a-Hf₁₉Zr₅.₃Ge₅.₃Ti₃.₇O₆₆.₇ / ML-r2SCAN+rVV10 (remark: a learned potential made the glass) / ρ 7.43 g/cm3
a-Si₂₅.₆Zr₁₁.₅O₄₀.₃N₂₂.₆ / ML-r2SCAN+rVV10 (remark: a learned potential made the glass) / ρ 3.56 g/cm3
amorphous Sb19Ga35Te46 / ML-r2SCAN+rVV10 (remark: a learned potential made the glass) / ρ 5.56 g/cm3
a-Si₁₇.₇Ba₁₃.₂Zr₆.₈O₆₂.₃ / ML-r2SCAN+rVV10 (remark: a learned potential made the glass) / ρ 4.16 g/cm3